- C5H11MoO2S [C2/c, no. 15]: ML-r²SCAN with spin–orbit coupling r2SCAN+SOC band gap 2.12 eV
- Ge14H20N6NiS4 [P-1, no. 2]: ML-r²SCAN with spin–orbit coupling r2SCAN+SOC band gap 1.17 eV
- Ba3Bi2(VO4)4 [C2/c]: ML-r²SCAN with spin–orbit coupling r2SCAN+SOC band gap 3.21 eV
- NdTa7Si2Mo2O26 [P-6c2, no. 188]: ML-r²SCAN with spin–orbit coupling (remark: 4f levels left out) r2SCAN+SOC band gap 1.67 eV
- ZnP8N14 [Cmcm, no. 63]: ML-r²SCAN with spin–orbit coupling r2SCAN+SOC band gap 4.22 eV
- BaSrHf4Ti4Bi8O30 [I4/mmm, no. 139]: ML-r²SCAN with spin–orbit coupling r2SCAN+SOC band gap 2.23 eV
- Sr5Ca5Br4N5F [P2_1, no. 4]: ML-r²SCAN with spin–orbit coupling r2SCAN+SOC band gap 2.33 eV
- CaSrBiAsO6 [Cmm2, no. 35]: ML-r²SCAN with spin–orbit coupling r2SCAN+SOC band gap 2.32 eV
- Rb7LiTl8Br21Cl3 [R-3]: ML-r²SCAN with spin–orbit coupling r2SCAN+SOC band gap 1.22 eV
- Na6BaI8 [Fm-3m, no. 225]: ML-r²SCAN with spin–orbit coupling r2SCAN+SOC band gap 4.20 eV
- Sr3NbP3O [Pnma]: ML-r²SCAN with spin–orbit coupling r2SCAN+SOC band gap 1.60 eV
- C30H28N2O4S4 [P-1, no. 2]: ML-r²SCAN with spin–orbit coupling r2SCAN+SOC band gap 1.00 eV
- SrMgS2 [P4/mmm]: ML-r²SCAN with spin–orbit coupling r2SCAN+SOC band gap 2.28 eV
- Hf2Pt2AlBi [I-42d, no. 122]: ML-r²SCAN with spin–orbit coupling r2SCAN+SOC band gap 0.86 eV
- Gd2TiZn10Sn15O45 [Cm, no. 8]: ML-r²SCAN with spin–orbit coupling r2SCAN+SOC band gap 2.20 eV
- Ba2AlVO6 [I4/m]: ML-r²SCAN with spin–orbit coupling r2SCAN+SOC band gap 1.71 eV